Estimates for ideal, clean interfaces

Y3Ge4(001) [Cmcm] on InSe(0001) [P63/mmc] by ML-predicted r2SCAN+rVV10 (remark: this method failed a lab check: work of separation) -> work of separation per unit area 0.7 J/m^2
PtCoO2(0001) [R-3m] on Bi2O2S(110) [Pnnm] by ML-predicted r2SCAN+rVV10 (remark: this method failed a lab check: work of separation) -> work of separation per unit area 2.4 J/m^2
I4/mmm WSi2(110) on I4/mmm Ca4As2O(101) by ML-predicted r2SCAN+rVV10 (remark: this method failed a lab check: work of separation) -> work of separation per unit area 1.6 J/m^2
WO3(001) (monoclinic tungsten trioxide structure)/Ga(010) interface by ML-predicted r2SCAN+rVV10 (remark: this method failed a lab check: a work of adhesion's change between two substrates) -> interface separation energy 0.9 J/m^2
Nb2C(100) [Pnma] on Ba3Nb2O8(0001) [R-3m] by ML-predicted r2SCAN+rVV10 (remark: this method failed a lab check: work of separation) -> work of separation per unit area 1.8 J/m^2
Fd-3m Bi2Ir2O7(111) on Fm-3m Cs2SnCl6(111) by ML-predicted r2SCAN+rVV10 (remark: this method failed a lab check: work of separation) -> work of separation per unit area 0.7 J/m^2
Ni3B(010) [Pnma] on NdHg(100) [Pm-3m] by ML-predicted r2SCAN+rVV10 -> work of separation per unit area 3.7 J/m^2
HfSi2(111) (C49 structure)/W(110) interface by ML-predicted r2SCAN+rVV10 (remark: this method has passed no lab check, and failed one on pairs that react) -> interface separation energy 4.4 J/m^2
CuAu(101) [P4/mmm] on TmNiSb(100) [F-43m] by ML-predicted r2SCAN+rVV10 (remark: this method failed a lab check: work of separation) -> work of separation per unit area 2.3 J/m^2
Sb2Te3(0001) [R-3m] on CaH2(011) [Pnma] by ML-predicted r2SCAN+rVV10 -> work of separation per unit area 0.3 J/m^2
Ti6O(0001) [P-31c] on NiSi2(111) [Fm-3m] by ML-predicted r2SCAN+rVV10 -> work of separation per unit area 4 J/m^2
Ni3B(010) [Pnma] on AlN(10-10) [P63mc] by ML-predicted r2SCAN+rVV10 (remark: this method failed a lab check: work of separation) -> work of separation per unit area 2.8 J/m^2
Rb3AuO(110) [Pm-3m] on Gd2O3(110) [Ia-3] by ML-predicted r2SCAN+rVV10 -> work of separation per unit area 1.6 J/m^2
Fm-3m YSe(100) on Pnma Co2Si(100) by ML-predicted r2SCAN+rVV10 -> work of separation per unit area 2.8 J/m^2
BaSi2O5(100) [Pnma] on Bi4Te3(10-14) [R-3m] by ML-predicted r2SCAN+rVV10 -> work of separation per unit area 0.3 J/m^2
ZrIr3(111) [Pm-3m] on KAgO(101) [I4/mmm] by ML-predicted r2SCAN+rVV10 (remark: this method failed a lab check: work of separation) -> work of separation per unit area 1.7 J/m^2
TmTl(110) [Pm-3m] on GeSe(001) [Pnma] by ML-predicted r2SCAN+rVV10 (remark: this method failed a lab check: work of separation) -> work of separation per unit area 1.5 J/m^2
CaWO4(001) (scheelite structure)/Sr(111) interface by ML-predicted r2SCAN+rVV10 (remark: this method failed a lab check: a work of adhesion's change between two substrates) -> interface separation energy 1.1 J/m^2
Im-3m Nb(100) on P6422 TaSi2(10-10) by ML-predicted r2SCAN+rVV10 -> work of separation per unit area 4.8 J/m^2
P63/mmc Ti2AlN(0001) on P63/m Si3N4(10-10) by ML-predicted r2SCAN+rVV10 (remark: this method failed a lab check: work of separation) -> work of separation per unit area 4.1 J/m^2
LiTa3O8(110) [C2/c] on GaF3(10-14) [R-3c] by ML-predicted r2SCAN+rVV10 -> work of separation per unit area 1 J/m^2
V3B2(201) [P4/mbm] on LiH(100) [Fm-3m] by ML-predicted r2SCAN+rVV10 (remark: this method failed a lab check: work of separation) -> work of separation per unit area 1.6 J/m^2
Si2CN4(100) [Aea2] on GaAsO4(01-12) [P3121] by ML-predicted r2SCAN+rVV10 -> work of separation per unit area 2.4 J/m^2
Sc3InN(110) [Pm-3m] on RuO2(110) [P42/mnm] by ML-predicted r2SCAN+rVV10 -> work of separation per unit area 4.4 J/m^2